# Machine-learning estimates for known or invented materials

melt-quenched amorphous In-Ga-Sn-O (cation ratio In:Ga:Sn = 57:37:6) by ML-r²SCAN+rVV10 (remark: a learned potential made the glass) => tensile modulus 113 GPa
HfMg12Sc2Y3Zn6 in P-4m2, No. 115 by ML-DFT (r2SCAN) => formation energy per atom -0.14 eV/atom
ordered Mg0.5Hg0.5Se in P-4m2, No. 115, interstitial Se diffusion, path: the easiest by ML-r²SCAN+rVV10 on a learned potential's paths => Em 0.28 eV
P63/mmc Na3As(10-11) on Immm Nb3B4(101), fit 2 by ML-r²SCAN+rVV10 (remark: this method failed a lab check) => work of interfacial separation 1.71 J/m²
Al2Au4Ca3 in C2/m, No. 12 by ML-DFT (r2SCAN) => modulus of rigidity (G) 22.8 GPa
a-Ta–Na (87 at.% Ta and 13 at.% Na) by ML-DFT (r2SCAN) (remark: a learned potential made the glass; the modulus is about 15% above a fully relaxed glass's) => tensile modulus 91 GPa
In0.8125Ga0.1875As0.9375Sb0.0625/In0.4375Al0.5625P0.625Sb0.375 heterojunction, pseudomorphic on InP(001) by ML-HSE06+SOC (remark: this method failed a lab check) => CBM of In0.4375Al0.5625P0.625Sb0.375 relative to In0.8125Ga0.1875As0.9375Sb0.0625 1.01 eV
film of crystalline OsRh on a-HfO2, with 7 O/nm² at the interface by ML-DFT (r2SCAN) (remark: a learned potential made the glass) => work per unit area to separate the interface without relaxation 1.59 J/m²
LaCd(100) (Pm-3m) contact to BaS(100) (Fm-3m) by ML-r²SCAN+rVV10 with HSE06 band edges (remark: this method failed a lab check) => n-type SBH 0.11 eV
H6In2MgSn in R3, No. 146, at 300 K by ML-DFT (r2SCAN) => kL (no isotope scattering) 2.05 W m⁻¹ K⁻¹
film of MgSiN2(100) (Pna2_1) on NdSb(100) (Fm-3m) by ML-r²SCAN+rVV10 (remark: this method failed a lab check) => work of interfacial separation 1.15 J/m²
a-TiO1.22N0.52/WS2 monolayer heterojunction by ML-r²SCAN with hybrid band edges (remark: a learned potential made the glass; this method failed a lab check) => conduction-band offset ΔEc (Ti1O1.22N0.52 relative to WS2) -0.04 eV
KNaF2 in C2 by ML-DFT (r2SCAN) => electron effective mass m* 0.57 m_0
FeKSe2 in C2/c, No. 15, point defect H(i) by an ML model of the study of a defect (r²SCAN, against HSE06's band edges) (remark: further charges may be stable) => formation energy of the defect with the Fermi level at mid-gap, under growth conditions that favour it 1.61 eV
ordered In0.625Ga0.375 in C2/m, No. 12, migration of the In vacancy, path: the easiest by ML-r²SCAN on a learned potential's paths => Em 0.25 eV
BeCd4S5 in I-4, No. 82, point defect Bi(S), in the growth that favours it most by ML-r²SCAN with HSE06 band edges (remark: further charges may be stable) => defect formation enthalpy with the Fermi energy at midgap 1.80 eV
CrLaOSe2 in C2/m, No. 12 by ML-DFT (r2SCAN) => Drude plasma energy ħΩ_p 0.44 eV
Fr2Sr2Te3 in R-3m, No. 166 by ML-optB86b-vdW => predicted band-gap energy 1.63 eV
N3S3Zr in Fd-3m, No. 227 by ML-DFT (r2SCAN) => modulus of rigidity (G) 21.1 GPa
MgO8Sb2Ti in Cmm2, No. 35 by ML-HSE06, on the structure from r²SCAN => high-frequency dielectric constant ε∞ 4.15
InGaAs (In content 25%)/InAlAs (In content 68.75%) heterojunction, pseudomorphic on AlAs0.5Sb0.5(001) by ML-HSE06+SOC (remark: this method failed a lab check) => CBM of In0.6875Al0.3125As relative to In0.25Ga0.75As 0.22 eV
film of In3Zr on a-HfO2 by ML-DFT (r2SCAN) (remark: a learned potential made the glass) => work per unit area to separate the interface without relaxation 0.89 J/m²
amorphous Si62Ca25Ba13 oxynitride with 46% N by ML-DFT (r2SCAN) (remark: a learned potential made the glass) => static relative permittivity 10.4
melt-quenched amorphous HfSiNaOx (Hf:Si:Na = 41:38:21) by ML-r²SCAN+rVV10 (remark: a learned potential made the glass) => density 5.33 g cm⁻³